Estimates for ideal, clean interfaces

crystal; method; remark; ideal work of separation [J m⁻²]
film of AgMg (110) on rutile-type ZnF2 (100); ML-predicted r²SCAN+rVV10; this method has passed no lab check, and failed one on pairs that react; 1.1
HfTe3 (001) grown on TaNi2 (110); ML-predicted r²SCAN+rVV10; -; 1.8
InGaP2 (100) [zincblende (110)] grown on LiO (10-10); ML-predicted r²SCAN+rVV10; -; 0.3
C2/m TaAs2(20-1) on I4/mmm TiAl3(001); ML-predicted r²SCAN+rVV10; -; 2.9
film of W (110) on ruthenium diboride-type OsB2 (210); ML-predicted r²SCAN+rVV10; this method has passed no lab check, and failed one on pairs that react; 4.7
P63/mmc Ru(0001) on P63/mmc NiAs(10-11); ML-predicted r²SCAN+rVV10; -; 3.4
Mg2Sn (110) grown on AlInAs2 (100) [zincblende (110)]; ML-predicted r²SCAN+rVV10; -; 0.9
I4/mmm MoSi2(001) on Pnma NiSi(011); ML-predicted r²SCAN+rVV10; -; 3.1
TeO2 (101) grown on AgInTe2 (001); ML-predicted r²SCAN+rVV10; -; 0.2
HfB2 (0001) grown on Pd3Sn (111); ML-predicted r²SCAN+rVV10; -; 4.4
Ta2Si (112) grown on TiAl (101); ML-predicted r²SCAN+rVV10; -; 4.1
SrMoO4 (001) grown on Sr3BiN (110); ML-predicted r²SCAN+rVV10; -; 0.6
I4/mmm KrF2(101) on R-3 ZnPdF6(01-12); ML-predicted r²SCAN+rVV10; -; 0.3
Ca2Nb2O7 (110) grown on Cu3VS4 (110); ML-predicted r²SCAN+rVV10; -; 0.7
film of Hf (0001) on Zr-terminated orthorhombic perovskite-type SrZrO3 (010); ML-predicted r²SCAN+rVV10; this method failed a lab check: a work of adhesion's change between two substrates; 2
TmOI (001) grown on tetragonal HfO2 (001); ML-predicted r²SCAN+rVV10; -; 0.2
SrTl (110) grown on Cr2AlC (10-10); ML-predicted r²SCAN+rVV10; -; 1.5
ScB12 (110) grown on NbSb2 (20-1); ML-predicted r²SCAN+rVV10; -; 2
Nb3Al2C (110) grown on Na (110); ML-predicted r²SCAN+rVV10; -; 1.4
Pd2Si (11-21) grown on PbO (100); ML-predicted r²SCAN+rVV10; this method failed a lab check: work of separation; 0.7
bcc W (110) grown on SiC2N4 (110); ML-predicted r²SCAN+rVV10; this method failed a lab check: work of separation; 1.1
P-3m1 MgBr2(0001) on R-3m KErS2(0001); ML-predicted r²SCAN+rVV10; -; 0.2
Pm-3m YPt3(100) on Im-3m Ta(111); ML-predicted r²SCAN+rVV10; -; 5.8
I4/mmm VNi3(001) on Pm-3m ScPt3(100); ML-predicted r²SCAN+rVV10; -; 5
V2AlC (10-10) grown on PtSi (101); ML-predicted r²SCAN+rVV10; -; 2.2
NiAl (111) grown on PbS (100); ML-predicted r²SCAN+rVV10; this method failed a lab check: work of separation; 1.6
Fm-3m NbN(100) on I4/mmm Gd2BiO2(001); ML-predicted r²SCAN+rVV10; -; 2
BaTe3 (101) grown on PbBr2 (001); ML-predicted r²SCAN+rVV10; -; 0.4
YAg (110) grown on V2C (110); ML-predicted r²SCAN+rVV10; -; 3.3
film of Pt (111) on ZrO2 (100) (polar orthorhombic hafnia type); ML-predicted r²SCAN+rVV10; this method failed a lab check: a work of adhesion's change between two substrates; 1.4
HfMo2 (111) grown on VH2 (111); ML-predicted r²SCAN+rVV10; -; 4.4
TiSb2 (101) grown on Ru5Si3 (010); ML-predicted r²SCAN+rVV10; -; 2.9